Rough figures, taken from calculations and perturbed at random

Compound, Symmetry, System, Theory, Remark, Result
monoclinic ZrO2, "P21/c, No. 14", carbon on the oxygen site paired with an oxygen vacancy, approximate DFT-HSE06, C_O–v_O(+8) is lower with its parts further apart; the host may rearrange around C_O–v_O(+8); C_O–v_O(+8) may not be converged; C_O–v_O(+6) may not be converged, transition level (8+/6+) above E_v 1.29 eV
CdTe (cadmium telluride), -, silver on the cadmium site paired with sodium on the cadmium site, approximate DFT-HSE06, -, transition level (0/2-) above E_v 0.37 eV
GaN (gallium nitride), -, magnesium on the gallium site paired with phosphorus on the nitrogen site, approximate DFT-HSE06, Mg_Ga–P_N(+5) may not be converged; Mg_Ga–P_N can rearrange into a lower defect, transition level (5+/0) above E_v 0.55 eV
wurtzite AlN, P63mc, Al vacancy, approximate DFT-HSE06, v_Al can rearrange into a lower defect, triple acceptor level (2-/3-) above E_v 2.38 eV
2H-MoS2, P63/mmc, Ta on Mo's site next to a vacancy of Mo, approximate DFT-HSE06, -, acceptor level (0/-) below E_c 1.34 eV
ferroelectric orthorhombic HfO2, -, carbon on the oxygen site paired with lanthanum on the hafnium site, approximate DFT-HSE06, -, acceptor level (0/-) below E_c 2.8 eV
diamond-cubic Ge, Fd-3m, As on Ge's site next to interstitial O, approximate DFT-HSE06, -, pairing energy (energy cost of separating the pair) for As_Ge^{+} + O_i^{0} -> (As_Ge–O_i)^{+} -0.25 eV
diamond (C), -, substitutional germanium atom paired with an interstitial hydrogen atom, approximate DFT-HSE06, -, pairing energy (energy cost of separating the pair) for Ge_C^{0} + H_i^{-} -> (Ge_C–H_i)^{-} -0.54 eV